Calculated results with some random noise added

silicon, nearest-neighbor pair of Bi in place of one Si atom and an Al_Si substitution | approximate HSE06 | binding energy for all-neutral constituents: 1.83 eV
monoclinic ZrO2, substitutional N on the O site next to Ti substituting for Zr | approximate HSE06 | binding energy (positive if they attract) (N_O(+2) + Ti_Zr(0) → N_O–Ti_Zr(+2)): 1.03 eV
alpha-Al2O3, Ge_Al-Zr_Al pair | approximate HSE06 (remark: some electrons of Ge_Al–Zr_Al(-3) may be the host's own) | depth of the -2/-3 level below the CBM: 0.59 eV
wurtzite ZnO, Ag_Zn-H_i complex | approximate HSE06 | defect-pair binding energy for Ag_Zn(0) + H_i(+1) → Ag_Zn–H_i(+1): 1 eV
cubic BN, C_B-O_N pair | approximate HSE06 (remark: C_B–O_N(-3) has rearranged away from the named sites; some electrons of C_B–O_N(-3) may be the host's own) | ε(-1/-3) referenced to the valence band edge: 6.07 eV
GaN (P63mc), Ge_Ga + V_Ga complex in the -2 charge state, wurtzite | approximate r2SCAN | migration energy (within the (0 0 1) plane): 2.76 eV
HfSiO4 (I41/amd), Si substituting for Hf with Ti at a site normally held by Hf as its nearest neighbour | approximate HSE06 | binding energy (positive if they attract) (between neutral defects): 0.39 eV
B1 MgO, complex of N at a site normally held by O and a single Sc atom replacing Mg at nearest-neighbour separation | approximate HSE06 | complex binding energy for total charge 0: 0.52 eV
bulk 2H-MoS2, P on S's site next to P on S's site | approximate HSE06 (remark: P_S–P_S(0) has its parts in two layers) | binding energy of the neutral pair: 0.11 eV
4H-SiC, B on Si's site next to Sc on Si's site | approximate HSE06 | ε(0/-1) referenced to the valence band edge: 1.2 eV
sphalerite-type CdTe, vacancy left by a missing Cd atom directly beside a vacancy left by a missing Cd atom | approximate HSE06 (remark: v_Cd–v_Cd(0) can rearrange into a lower defect; the host may rearrange around v_Cd–v_Cd(0); v_Cd–v_Cd can rearrange into a lower defect) | pair binding energy at total charge 0: 0.91 eV
beta-Si3N4, first-neighbour pair formed by C substituting for N and Al occupying one Si site | approximate HSE06 | depth of the +1/0 level below the CBM: 4.92 eV